# Learned estimates of DFT results for real and hypothetical materials

orthorhombic Ba1 Cu1 P1 Te1 Zn1 (Pnma), Ni_i | an ML model of the study of a defect (r²SCAN, against HSE06's band edges) (remark: further charges may be stable) | defect formation energy for a midgap Fermi level, minimized over the allowed atomic chemical potentials 1.57 eV
Hf5V5Pd2Rh3 (P2/m) | ML-r2SCAN | rigidity modulus 71 GPa
tetragonal Ag2 Co1 Ta1 (P4/mmm) | ML-r2SCAN | Drude plasma frequency 4.35 eV
HfSiO4/Zn3Ta interface | ML-r2SCAN (remark: a learned potential made the glass) | work of separation with slabs frozen at the interface geometry 0.60 J/m^2
cubic B3 La2 Li1 N6 Na2 (Pn-3m) | ML-DD-r²SCANH with spin-orbit coupling | estimated E_g 3.84 eV
CsRbGe2H6 (P21/c), (10-2) surface | ML-r²SCAN+rVV10 | surface energy σ 0.19 J/m^2
amorphous Ta2O5–B2O3 (79 mol% Ta2O5, 21 mol% B2O3) | ML-r²SCAN+rVV10 (remark: a learned potential made the glass) | Young's modulus (Y) 84 GPa
orthorhombic Fe1 K1 O2 (Pna21) | ML-r2SCAN | κ_L (avg., isotopically pure, 300 K, r2SCAN-BTE) 1.79 W/m·K
junction between In0.3125Ga0.6875As0.375Sb0.625 and AlxGa1−xSb (x = 0.6875) grown on InSb(001) | ML-HSE06+SOC (remark: this method failed a lab check) | conduction band offset ΔE_c (positive if lower in In0.3125Ga0.6875As0.375Sb0.625) 0.96 eV
interface between Y0.9Zr0.1O1.55 and GaN | ML-r²SCAN with hybrid band edges (remark: a learned potential made the glass; this method failed a lab check) | conduction band offset (barrier for electrons) 1.41 eV
GeAs4Se8 (F-43m), (100) surface | an ML model of the study of adsorption in HSE06+D4 (starting from r²SCAN+rVV10's structures) | energy of adsorption of sulfur from D4-corrected HSE06 0.64 eV
hexagonal ZnO(10-10)/tetragonal MgF2(100) heterojunction | ML-r²SCAN+rVV10 with HSE06 band edges | valence band offset ΔE_v (positive if lower in MgF2) 3.67 eV
CuAl/AlN(10-10) metal-semiconductor junction | ML-r2SCAN | interfacial energy γ 1.97 J/m^2
tetragonal Bi1 Ca8 Ge5 (I-4) | ML-r2SCAN | formation enthalpy -0.77 eV/atom
Rb3Cd(NO3)I4 (P4/nmm) | ML-HSE06 | estimated E_g 3.83 eV
tetragonal Au4 In1 Ni5 (P4/mmm) | ML-r2SCAN | bulk elastic modulus 167 GPa
orthorhombic Cl2 Hg5 O4 (Ibam) | ML-r2SCAN | mean linear CTE at 300 K 12.3 ppm/K
junction between InxGa1−xAs (x = 0.625) and AlAs1−xPx (x = 0.4375) grown on Cd0.625Mg0.375S(110) | ML-HSE06+SOC (remark: this method failed a lab check) | valence band offset ΔE_v (positive if lower in AlAs0.5625P0.4375) 0.73 eV
monoclinic Ge1 Pb1 Se1 Te1 (Cm) | ML-r²SCAN+rVV10 | effective mass of a hole (m*_h) 0.184 m₀
rhombohedral Ce1 Pu3 Rb4 S8 (R-3m) | ML-r²SCAN+rVV10 (remark: without LO-TO splitting) | highest Γ-point phonon frequency 270 1/cm
Ca4N2BrF (Pm) | ML-HSE06 | estimated E_g 3.01 eV
PtCd8Zn7Si16Sb32 (I-4) | ML-r2SCAN | estimated E_g 0.00 eV
(22-1) monoclinic Co1 Ni2 Se4 surface (Cm) | ML-r²SCAN+rVV10 | surface energy σ 0.78 J/m^2
junction between MgSe and InP grown on GaAs0.4375Sb0.5625(110) | ML-HSE06+SOC (remark: this method failed a lab check) | conduction band offset ΔE_c (positive if lower in MgSe) -0.79 eV